Properties predicted by machine learning for possibly hypothetical materials (not first-principles results).

According to ML-DFT (r2SCAN), U₄Cr₄SiTe₇O₄ (P1, #1) has an intraband plasma frequency of 0.88 eV. According to ML-DFT (r2SCAN), LaZn₄NiHg₄Pd₁₄ (P1̄, #2) has an intraband plasma frequency of 3.44 eV. At the ML-DFT (r2SCAN) level, CaZrFeSi₂ (C2/m, #12) shows an intraband plasma frequency of 1.41 eV. According to ML-DFT (r2SCAN), Ti₂NiRh₂ (Cmc2₁, #36) has an intraband plasma frequency of 2.45 eV. At the ML-DFT (r2SCAN) level, Zr₃Pd₄Zn₄ (C2/m, #12) shows an intraband plasma frequency of 3.46 eV. According to ML-DFT (r2SCAN), LaCa₄Ag₂ (P2₁/m, #11) has an intraband plasma frequency of 2.07 eV. At the ML-DFT (r2SCAN) level, ZrAgZn17 (R3m) shows an intraband plasma frequency of 3.94 eV. According to ML-DFT (r2SCAN), Hf₄ZnPN₂ (P6̄m2, #187) has an intraband plasma frequency of 3.36 eV. At the ML-DFT (r2SCAN) level, CaIrPtSn2 (P4/nmm) shows an intraband plasma frequency of 4.16 eV. According to ML-DFT (r2SCAN), Eu₂YHfAs₂Au₂ (I4/mmm, #139) has an intraband plasma frequency of 2.35 eV. At the ML-DFT (r2SCAN) level, LuRhAl (P6̄2m, #189) shows an intraband plasma frequency of 3.70 eV. According to ML-DFT (r2SCAN), Sr₂NiIrGa₄ (Amm2, #38) has an intraband plasma frequency of 4.12 eV. According to ML-DFT (r2SCAN), ordered CoGa₀.₂₅Al₀.₇₅ (Pmmm, #47) has an unscreened plasma frequency ω_p from the r²SCAN functional of 3.85 eV. According to ML-DFT (r2SCAN), LiCa₂Ag₁₅Ge₅ (P4mm, #99) has an intraband plasma frequency of 4.58 eV. According to ML-DFT (r2SCAN), LiPd₆Te (I4/mmm, #139) has an intraband plasma frequency of 4.47 eV. According to ML-DFT (r2SCAN), Ba₂RhSc₃ (P6₃/mmc, #194) has an intraband plasma frequency of 1.98 eV. According to ML-DFT (r2SCAN), Sc₆As₃P₂Se (P3̄, #147) has an intraband plasma frequency of 3.12 eV. According to ML-DFT (r2SCAN), CoPd₃Cu (C2/m, #12) has an intraband plasma frequency of 4.93 eV. At the ML-DFT (r2SCAN) level, HfCr₂Ni₂Pd₂As₄ (Pm, #6) shows an intraband plasma frequency of 1.87 eV. At the ML-DFT (r2SCAN) level, Ni₂GeB₂ (P6̄m2, #187) shows an unscreened plasma frequency ω_p from the r²SCAN functional of 5.48 eV. At the ML-r2SCAN+rVV10 level, Zn₃FrSb₃ (R3̄, #148) shows an intraband plasma frequency of 1.39 eV. According to ML-DFT (r2SCAN), Hf₄Ti₄Pt₃Au₃ (P4/nmm, #129) has an intraband plasma frequency of 2.99 eV. According to ML-DFT (r2SCAN), Mg₈Zr₆Si₇Os₄C₆ (P4/mmm, #123) has an intraband plasma frequency of 2.48 eV. According to ML-DFT (r2SCAN), La₄RhGaGe₄ (C2/m, #12) has an intraband plasma frequency of 1.85 eV. At the ML-DFT (r2SCAN) level, Nb₄MnGa (P4/mmm, #123) shows an intraband plasma frequency of 3.70 eV. According to ML-DFT (r2SCAN), LaPdGeP (P4/nmm, #129) has an intraband plasma frequency of 3.91 eV. At the ML-DFT (r2SCAN) level, HfZr₄C₄ (P4₁, #76) shows an intraband plasma frequency of 2.87 eV. According to ML-DFT (r2SCAN), Ta₄V₃WSi₁₆ (P222, #16) has an intraband plasma frequency of 2.50 eV. At the ML-r2SCAN+rVV10 level, Tm₅Te₄ (I4/m, #87) shows an intraband plasma frequency of 2.53 eV. At the ML-DFT (r2SCAN) level, CuPtTe (P3̄m1, #164) shows an intraband plasma frequency of 5.30 eV. According to ML-r2SCAN+rVV10, Ca6La2YPdRh2 (R3m) has an intraband plasma frequency of 1.98 eV. According to ML-DFT (r2SCAN), Zr₃Fe₈Ga (R3m, #160) has an intraband plasma frequency of 2.49 eV.